Learned estimates of DFT results for known or invented materials:

ordered Mg0.5Cd0.5S (space group P3m1), interstitial Zn (Zn(i)), at the chemical potential limit most favorable to the defect | ML-r2SCAN+rVV10 with HSE06 band edges (remark: further charges may be stable) | formation energy with Fermi level in mid gap 1.23 eV
V4Bi6CaO20 (space group P-1), Ca-site Mg (Mg(Ca)), at the chemical potential limit most favorable to the defect | ML-r2SCAN with HSE06 band edges (remark: further charges may be stable) | formation energy with Fermi level in mid gap 0.38 eV